Estimates, from a fitted model

Columns: ML-estimated thermal conductivity k [W/mK]; ML-estimated ΔH_f [eV/atom]
Rb0.8Fe0.8Cd0.8SeS: 1.33 -0.91
Ag2Al2Ge2Se5Sr: 0.473 -0.79
As3PZr5: 6.7 -1.31
Cu3OSn: 20.3 -0.39
H2.4N1.29Ti0.6: 4.44 -0.52
CeNa3Sb2: 1.39 -0.78
AgCl2SSb: 0.419 -0.62
Cs2Ge3MgS9Sn: 0.65 -0.88
Sc0.99Yb1.01Si2O7: 4.90 -3.51
Ag3Ce2KTe5: 0.65 -1.04
Ag6PS5I: 0.227 -0.24
AsSSi: 4.79 -0.48
Cr2O8RbYb: 2.28 -2.34
Cs3Cu15S2Te9Yb: 0.469 -0.46
Cs3I17Pb4Au2: 0.290 -0.73
CuNbPt2: 35.2 -0.50